Provenance: each value below was estimated by a machine-learned model emulating the named method, and none was calculated or measured. Some random noise has been added.

For substitutional Sb on the Si site located at the SiGe (110)/Ni2Si (Co2Si type) boundary (remark: an idealized interface), the minimum segregation energy (interface minus semiconductor interior, at the most favourable site) expected from estimated r2SCAN meta-GGA is about -0.46 eV.
For Zr3Cu4Si2 on Si (110) with an interstitial Hf atom at the interface (remark: an idealized interface), the estimated r2SCAN meta-GGA dopant segregation energy is -1.6 eV.
In estimated r2SCAN meta-GGA, the segregation energy (best interface site versus semiconductor bulk, negative values favour pile-up) associated with Ir2Si on Ge (111) with Si on the Ge sublattice at the interface (remark: an idealized interface) is -0.2 eV.
The estimated r2SCAN meta-GGA prediction for the best-site segregation energy of an interface between VGe2 and SiGe (110) containing the Zn interstitial (remark: an idealized interface) is -2.01 eV.
System: the TaRh3 (relaxed from COD 1537859)/SiGe (100) interface with an interstitial Mn atom (remark: an idealized interface); functional: estimated r2SCAN meta-GGA; best-site segregation energy: about -1.4 eV.
What does estimated r2SCAN meta-GGA give for the segregation energy (final minus initial energy as the dopant leaves the semiconductor interior for the best interface site) of interstitial F at the Au/Si (100) interface (remark: an idealized interface)? -0.1 eV.
Entry for the Pt_i defect in the interfacial region of Mg (hcp)/Si (100) (remark: an idealized interface): estimated r2SCAN meta-GGA interface segregation energy (lowest-energy interface site minus semiconductor bulk site) = about -2.50 eV.
